# Machine-learning estimates for known or invented materials (not first-principles results)

Within ML-r2SCAN+SOC, Be4AlGa3B12O28 (P-1) is found to have a CB spin splitting of 0 meV. Within ML-r2SCAN+SOC, Rb3AgF4 (No. 2) is found to have a CB spin splitting of 0 meV. Within ML-r2SCAN+SOC, K3LiCa4P6O21 (No. 2) is found to have a CB spin splitting of 0 meV. Cs3BaO4 (No. 44) was studied in ML-r2SCAN+SOC, where its CB spin splitting equals 0 meV. Within ML-r2SCAN+SOC, RaSc6Cu2B2O14 (No. 1) is found to have a CB spin splitting of 0 meV. Within ML-r2SCAN+SOC, SrHf(AsO4)2 (No. 147) is found to have a CB spin splitting of 0 meV. Mg2Al4Si3Sn9O32 (No. 1) was studied in ML-r2SCAN+SOC, where its CB spin splitting equals 0 meV. Within ML-r2SCAN+SOC, C6H18SGe2 (C2/c) is found to have a CB spin splitting of 0 meV. Within ML-r2SCAN+SOC, C8H10N4OS2 (No. 4) is found to have a CB spin splitting of 0 meV. Within ML-r2SCAN+SOC, SrYb(BN2)Cl2 (No. 8) is found to have a CB spin splitting of 1 meV. Cs5Na3Br8 (No. 166) was studied in ML-r2SCAN+SOC, where its CB spin splitting equals 0 meV. Ca4ZnSnGeAsN5 (P21/c) was studied in ML-r2SCAN+SOC, where its CB spin splitting equals 0 meV. Within ML-r2SCAN+SOC, RbRh2Br3 (No. 63) is found to have a CB spin splitting of 0 meV. Within ML-r2SCAN+SOC, potassium tetratitanate (K2Ti4O9) (No. 12) is found to have a CB spin splitting of 0 meV. Rb3Sc2Ag5Te4Se6 (P-1) was studied in ML-r2SCAN+SOC, where its CB spin splitting equals 0 meV. Within ML-r2SCAN+SOC, C7H10Ga3SnNO12P3 (No. 2) is found to have a CB spin splitting of 0 meV.